## (201)-oriented Ge3 Ru2 Ta3 Zr2 surface (No. 127)
ML-r2SCAN meta-GGA results
work function φ: 4.26 eV

## (210)-oriented Be2 Ca1 Ir1 surface (No. 225)
ML-r2SCAN meta-GGA results
work function φ: 2.95 eV

## (100)-oriented Ba2 Ca3 Ga6 In3 Th1 surface (No. 2)
ML-r2SCAN meta-GGA results
work function φ: 3.24 eV

## (10-17)-oriented Au5 Li2 Zn3 Zr30 surface (No. 166)
ML-r2SCAN meta-GGA results
work function φ: 3.53 eV

## (001)-oriented Ga1 N1 Ti1 Y2 surface (No. 123)
ML-r2SCAN meta-GGA results
work function φ: 3.04 eV

## (100)-oriented Ir2 P1 Y1 surface (No. 141)
ML-DFT (PBEsol) results
work function φ: 4.18 eV

## LaNdGd3AlCo2 (P63mc), (0001) surface
ML-r2SCAN meta-GGA results
work function φ: 2.77 eV

## Pd2PtCd (P4/mmm), (101) surface
ML-r2SCAN meta-GGA results
work function φ: 4.70 eV

## (110)-oriented C1 In26 N27 surface (No. 216)
ML-r2SCAN meta-GGA results
work function φ: 4.98 eV

## (001)-oriented Fe4 Y5 surface (No. 12)
ML-r2SCAN meta-GGA results
work function φ: 2.92 eV

## Li3AgSn (R3m), (11-20) surface
ML-DFT (PBEsol) results
work function φ: 3.76 eV

## Co4Ge5 (I4/mmm), (301) surface
ML-r2SCAN meta-GGA results
work function φ: 4.71 eV

## (100)-oriented Cr1 Ta1 Te5 surface (No. 11)
ML-r²SCAN+rVV10 results
work function φ: 4.87 eV

## (111)-oriented Si1 V6 Zn1 surface (No. 200)
ML-r2SCAN meta-GGA results
work function φ: 3.94 eV

## (001)-oriented Ca2 Se8 Sn5 surface (No. 123)
ML-r2SCAN meta-GGA results
work function φ: 5.04 eV

## (20-1)-oriented Al1 Ba3 In3 surface (No. 12)
ML-r2SCAN meta-GGA results
work function φ: 2.24 eV

## (011)-oriented Ca1 Mn3 Y2 surface (No. 74)
ML-r2SCAN meta-GGA results
work function φ: 2.81 eV

## (01-15)-oriented Au3 Ir1 Mg2 surface (No. 166)
ML-DFT (PBEsol) results
work function φ: 4.47 eV

## WNi5Ir6 (Immm), (103) surface
ML-r2SCAN meta-GGA results
work function φ: 4.99 eV

## (01-12)-oriented Pt3 Te2 surface (No. 160)
ML-r²SCAN+rVV10 results
work function φ: 4.83 eV

## (001)-oriented Ba4 Nb3 O12 Pb2 surface (No. 51)
ML-r2SCAN meta-GGA results
work function φ: 2.64 eV

## (001)-oriented N1 O5 Sc5 surface (No. 12)
ML-r2SCAN meta-GGA results
work function φ: 2.88 eV

## (11-22)-oriented Ga3 Si4 Ta1 Y4 surface (No. 187)
ML-r2SCAN meta-GGA results
work function φ: 3.90 eV

## Fe13Zn3 (Pm-3m), (221) surface
ML-r2SCAN meta-GGA results
work function φ: 4.15 eV